Neural-network predictions:

Within ML-r²SCAN+rVV10, MgAs2O6 in P42/mnm is found to have a ΔH_f of -1.77 eV atom⁻¹.
Within ML-r2SCAN meta-GGA, tetragonal La₅As₂Pd₆Pt₃ in P4mm is found to have a ΔH_f of -1.07 eV atom⁻¹.
Within ML-r2SCAN meta-GGA, monoclinic K₂Na₄Cr₃O₉ in Cc is found to have a ΔH_f of -2.02 eV atom⁻¹.
Within ML-r²SCAN+rVV10, trigonal CsAgCeBr₆ in P-31c is found to have a ΔH_f of -1.54 eV atom⁻¹.
Within ML-r2SCAN meta-GGA, cubic Hf₂Ti₆AlN₆ in P-43m is found to have a ΔH_f of -1.59 eV atom⁻¹.
orthorhombic CaLaGa₂ in Amm2 was studied in ML-r2SCAN meta-GGA, where its ΔH_f equals -0.62 eV atom⁻¹.
rhombohedral KCo₂Se₃ in R3 was studied in ML-rev-vdW-DF2, where its ΔH_f equals -0.48 eV atom⁻¹.
orthorhombic Cs₃Nb₂Co₉O₂₂ in Cmcm was studied in ML-r2SCAN meta-GGA, where its ΔH_f equals -1.65 eV atom⁻¹.
Nb3Se8Br4 in Cmmm was studied in ML-r²SCAN+rVV10, where its ΔH_f equals -0.78 eV atom⁻¹.
monoclinic RbTlNa₂HfNb₂O₁₀ in C2/c was studied in ML-r2SCAN meta-GGA, where its ΔH_f equals -2.53 eV atom⁻¹.
tetragonal Co₂ZrGe in P4/mmm was studied in ML-r2SCAN meta-GGA, where its ΔH_f equals -0.34 eV atom⁻¹.
Within ML-r²SCAN+U, tetragonal K₇Fe₂CoCu₄O₁₄ in P4/nmm is found to have a ΔH_f of -1.34 eV atom⁻¹.
Within ML-r2SCAN meta-GGA, Zn3Ga2Sc2 in P-1 is found to have a ΔH_f of -0.45 eV atom⁻¹.
BaMg2V2Sb6H8Os3 in C2/c was studied in ML-r2SCAN meta-GGA, where its ΔH_f equals -0.27 eV atom⁻¹.
PtInBi in F-43m was studied in ML-r2SCAN meta-GGA, where its ΔH_f equals -0.36 eV atom⁻¹.
Within ML-r2SCAN meta-GGA, KVO3 in Amm2 is found to have a ΔH_f of -2.53 eV atom⁻¹.
trigonal Be₂Cd₃HgS₆ in P-3c1 was studied in ML-HSE06 hybrid DFT, where its ΔH_f equals -0.71 eV atom⁻¹.
orthorhombic RbCu₂VSe₄ in Ama2 was studied in ML-r²SCAN+rVV10, where its ΔH_f equals -0.82 eV atom⁻¹.
orthorhombic C₅H₇FO₂ in P2₁2₁2₁ was studied in ML-r²SCAN+rVV10, where its ΔH_f equals -0.50 eV atom⁻¹.
Within ML-r²SCAN+U, NaCd2CrF8 in Cmmm is found to have a ΔH_f of -2.77 eV atom⁻¹.
Ta8N7 in Fm-3m was studied in ML-r2SCAN meta-GGA, where its ΔH_f equals -1.06 eV atom⁻¹.
triclinic Fr₂KGdF₆ in P-1 was studied in ML-r2SCAN meta-GGA, where its ΔH_f equals -3.53 eV atom⁻¹.
tetragonal Nb₃Au₄In in P4/mmm was studied in ML-r2SCAN meta-GGA, where its ΔH_f equals -0.16 eV atom⁻¹.
Within ML-r2SCAN meta-GGA, trigonal Mg₈AuZn₂ in P-3m1 is found to have a ΔH_f of -0.15 eV atom⁻¹.
Within ML-r²SCAN+rVV10, triclinic C₁₂H₁₈Cl₂N₂PdS in P-1 is found to have a ΔH_f of -0.16 eV atom⁻¹.
Within ML-HSE06 hybrid DFT, monoclinic Cd₂TeO₄(SeO₃) in P2₁ is found to have a ΔH_f of -1.02 eV atom⁻¹.
Within ML-r2SCAN meta-GGA, tetragonal K₃CuZn₂Mo₄O₁₆ in I-42d is found to have a ΔH_f of -2.01 eV atom⁻¹.
Within ML-r2SCAN meta-GGA, monoclinic Ag₅Zn₆Ga in P2₁ is found to have a ΔH_f of 0.00 eV atom⁻¹.
Sc3SrS in P21/m was studied in ML-r2SCAN meta-GGA, where its ΔH_f equals -0.77 eV atom⁻¹.
triclinic SrFe₃Ge₄P₂O₁₆ in P-1 was studied in ML-r²SCAN+U, where its ΔH_f equals -2.11 eV atom⁻¹.
orthorhombic SrIr₃ in Pmmn was studied in ML-r2SCAN meta-GGA, where its ΔH_f equals -0.18 eV atom⁻¹.
orthorhombic MnSc₄O₇ in Cmcm was studied in ML-r2SCAN meta-GGA, where its ΔH_f equals -3.46 eV atom⁻¹.